Compound; Space group; Theory; Electrical resistivity at 300 K [μΩ cm]
GaCoRhGe; F-43m, cubic; ML-PBEsol; 21
Fe5RhAl6; P2/m, monoclinic; ML-PBEsol; 45
NaPt2O3; Pmmn, orthorhombic; ML-PBEsol; 15
TiTa3N6; Cmm2, orthorhombic; ML-PBEsol; 96